trigonal Rb2F(01-11) slab in P-3m1 by ML-r2SCAN => work function 2.0 eV
wolframite NiWO4(0 0 1) slab, from the bulk band edges by ML-r2SCAN+U => ionization potential 7.4 eV
La3S4 in contact with Si(111) by ML-r2SCAN with HSE06 band edges (remark: this method failed a lab check) => electron barrier 0.3 eV
triclinic Ni8PdP2(0 1 1) slab in P-1 by ML-r2SCAN => surface energy 1.9 J/m²
orthorhombic CuGaSeS in I212121 by ML-r2SCAN => static permittivity 11
V2ZnAu4Si3 in P-4m2 by ML-r2SCAN => bulk modulus 132 GPa
RuAl on GaN(000-1) by ML-r2SCAN => interface energy 2.0 J/m²
tetragonal Ba2Ca3CuP4O16 in I4/mmm by ML-DD-r2SCANH with spin-orbit coupling => estimated band gap 5.6 eV
amorphous AlHoO3 on GaAs by ML-r2SCAN with hybrid band edges (remark: a learned potential made the glass; this method failed a lab check; 4f levels left out) => electron barrier 2.1 eV
tetragonal Na2Sc3Te6 in P4/mmm by ML-r2SCAN => resistivity at 300 K 51 μΩ cm
triclinic Pt2GaSe5F(0 1 -1) slab in P-1, from the bulk band edges by ML-r2SCAN => ionization potential 6.0 eV
triclinic La7Y7Se20(1 1 2) slab in P-1 by ML-r2SCAN => surface energy 0.6 J/m²
Ni5Ga3 in contact with SiGe(110) by ML-r2SCAN => interface energy 0.6 J/m²
amorphous Co36La34Zr30 oxide by ML-r2SCAN with HSE06's shift (remark: a learned potential made the glass; this method failed a lab check) => estimated Tauc gap 4.3 eV
Sb(0001)/SrF2(110) (fluorite structure) interface by ML-r2SCAN+rVV10 with HSE06 band edges => electron barrier 5.1 eV
hexagonal Hf3Cu4Ga2 in P-62m by ML-r2SCAN => plasma frequency 3.2 eV